Estimates, from a fitted model

Columns: ML-estimated formation enthalpy [eV/atom]; ML-estimated volume per atom [Å³ per atom]; ML-estimated thermal conductivity [W/mK]
Cs(NH3)NH2 is -0.28 12.4 1.71
FeBrO is -1.25 18.4 6.9
Ge2KrRu2 is -0.29 16.7 8.8
HgSiF6 is -2.73 12.5 1.85
Ca3P2 is -1.28 27 3.87
AgGa5S8 is -0.85 21 1.92
DyH3 [P-3c1] is -0.63 9.6 6.3
ZnTeO4 is -1.38 11.2 10.7
NClO4 is -0.07 15.0 1.99
EuRu2 is -0.13 18.4 12.9
Y2Co2Br8C is -1.28 28 0.94
Ag3ZrH7 is -0.02 9.8 7.6
monoclinic Ag2Si2O5 [P21/c, monoclinic] is -2.12 13.4 1.53
OsMoWS6 is -0.64 18.3 15.6
NaF4 is -1.21 13.5 1.83
Cr3CoCl12 is -1.29 22 1.62
SrSSiO5 is -2.64 13.0 2.59
Se0.81Te0.19 is -0.01 28 1.24
K2NiBr2N2O12 is -0.62 14.9 1.12
Cs2RbLaCl6 is -2.45 39 0.65
Be2Cd3O5 is -1.96 11.1 5.9
Ca3Re7Ge2Pt3 is -0.34 17.6 8.6
SrCe0.84Y0.16O2.975 is -3.53 15.5 2.96
AlPSbTl is -0.22 27 2.80
Ca2MgGe2O7 is -2.73 13.6 2.35
LuSbBr6 is -1.33 34 0.54
Ni2Al is -0.49 11.6 36.3
K6GeS4N2O17 is -1.82 15.2 1.04
CoSe2C2O2 is -0.50 18.3 3.22
I0.98Cl0.02Nb0.98 is -0.46 28 2.12
MnNi2 is -0.13 11.9 50.0
RbZnCl3 is -1.84 28 0.72